Machine-learning estimates, not calculations

{"formula": "zinc-blende GaSb", "case": "Zn on Ga's site next to interstitial Ni", "xc": "surrogate HSE06", "binding energy for Zn_Ga(-1) + Ni_i(0) + h⁺ → Zn_Ga–Ni_i(0) [eV]": 0.25}
{"formula": "wurtzite AlN", "case": "Zn_Al substitution beside Nb on the Al site", "xc": "ML-predicted HSE06", "defect-pair binding energy for Nb_Al(+1) + Zn_Al(-1) → Nb_Al–Zn_Al(0) [eV]": 0.71}
{"formula": "polar orthorhombic HfO2", "case": "nearest-neighbor pair of oxygen in place of one hafnium atom and indium substituting for hafnium", "xc": "ML-predicted HSE06", "remark": "shallow levels aren't counted", "position of the -1/-2 level above the VBM [eV]": 3.32}
{"formula": "monoclinic ZrO2", "case": "nearest-neighbour configuration of a single W atom replacing Zr and Sc on the Zr sublattice", "xc": "estimated HSE06", "pair binding energy (Sc_Zr(-1) + W_Zr(+1) → Sc_Zr–W_Zr(0)) [eV]": 0.31}
{"formula": "β-Ga2O3", "case": "extra Cl atom between lattice sites and an interstitial Ni atom on neighbouring sites", "xc": "estimated HSE06", "Fermi-level-dependent binding energy at the conduction band's bottom [eV]": 0.52}
{"formula": "alpha-Al2O3", "sg": "R-3c", "case": "extra, interstitial K atom beside a Cu atom at an interstitial site", "xc": "estimated HSE06", "remark": "shallow levels aren't counted", "+2/0 thermodynamic level (from VBM) [eV]": 6.53}
{"formula": "orthorhombic Si2N2O", "case": "S on the N sublattice immediately neighbouring Zn occupying one Si site", "xc": "ML-estimated HSE06", "binding energy of the complex formed via S_N(+1) + Zn_Si(-2) → S_N–Zn_Si(-1) [eV]": 2.34}
{"formula": "AlAs", "case": "W in interstitial configuration, q = +3, zinc-blende", "xc": "ML-estimated r2SCAN", "long-range migration barrier [eV]": 1.81}